Learned estimates of DFT results (not first-principles results).

ML-DFT (r2SCAN) run on SrCa2Cu2Ga2 (R-3m) finished: interband ε2 (1 eV) = 24
ML-DFT (r2SCAN) run on ThLa5 (C2/m) finished: interband ε2 (1 eV) = 56
ML-DFT (r2SCAN) run on Ca2Ir2In3Ge (Cm) finished: interband ε2 (1 eV) = 26
ML-DFT (r2SCAN) run on CrGaNi14W3 (P4/mmm) finished: interband ε2 (1 eV) = 54
ML-DFT (r2SCAN) run on NdPtAg (Pnma) finished: interband ε2 (1 eV) = 33
ML-DFT (r2SCAN) run on Ti2Ir2Pt (P4/mbm) finished: interband ε2 (1 eV) = 35
ML-DFT (r2SCAN) run on Zr2FeNi (Amm2) finished: interband ε2 (1 eV) = 44
ML-DFT (r2SCAN) run on BaCuAgAu (I4/mmm) finished: interband ε2 (1 eV) = 24
ML-DFT (r2SCAN) run on ZrTiN2 (P63/mmc) finished: interband ε2 (1 eV) = 39
ML-DFT (r2SCAN) run on Ti2Pd2Ir2ZnAl (P-4m2) finished: interband ε2 (1 eV) = 24
ML-DFT (r2SCAN) run on V3GeC2 (P63/mmc) finished: interband ε2 (1 eV) = 42
ML-DFT (r2SCAN) run on HfScSm (P-62m) finished: interband ε2 (1 eV) = 34
ML-r2SCAN+rVV10 run on Ca2NbGa (R3m) finished: interband ε2 (1 eV) = 27
ML-DFT (r2SCAN) run on BaAgIrSi (P4/nmm) finished: interband ε2 (1 eV) = 22
ML-DFT (r2SCAN) run on CaPd4BeSb2 (R-3m) finished: interband ε2 (1 eV) = 20
ML-DFT (r2SCAN) run on Mo3Zr2Ge3 (P63/mcm) finished: interband ε2 (1 eV) = 34
ML-DFT (r2SCAN) run on BiPt2InGe (P4/nmm) finished: interband ε2 (1 eV) = 36
ML-DFT (r2SCAN) run on CaNiGe2 (Cmcm) finished: interband ε2 (1 eV) = 21
ML-DFT (r2SCAN) run on Sc4Rh2AuIn (R-3m) finished: interband ε2 (1 eV) = 18
ML-DFT (r2SCAN) run on Y4Pt2Se (P21/m) finished: interband ε2 (1 eV) = 28
ML-DFT (r2SCAN) run on SrAu6Zn6 (Immm) finished: interband ε2 (1 eV) = 53
ML-DFT (r2SCAN) run on V9SnBiPd6Pt15 (P-6m2) finished: interband ε2 (1 eV) = 48
ML-DFT (r2SCAN) run on La2Rh9Fe16 (Immm) finished: interband ε2 (1 eV) = 37
ML-r2SCAN+rVV10 run on La4As2Te (R-3m) finished: interband ε2 (1 eV) = 15
ML-DFT (r2SCAN) run on Fe2Ni4Ga3Ge (P-4m2) finished: interband ε2 (1 eV) = 32
ML-DFT (r2SCAN) run on Zr12Zn3In (P4/mmm) finished: interband ε2 (1 eV) = 51
ML-DFT (r2SCAN) run on TiHfIrAu (P4mm) finished: interband ε2 (1 eV) = 38
ML-DFT (r2SCAN) run on La2Cu17 (R-3m) finished: interband ε2 (1 eV) = 47
ML-DFT (r2SCAN) run on BaMg2Ge (Pmmn) finished: interband ε2 (1 eV) = 18
ML-DFT (r2SCAN) run on Sc2CuSb (P4/mmm) finished: interband ε2 (1 eV) = 21
ML-DFT (r2SCAN) run on NaAl7Ge (P4mm) finished: interband ε2 (1 eV) = 55
ML-DFT (r2SCAN) run on Te6ZrAl2 (P6/mmm) finished: interband ε2 (1 eV) = 7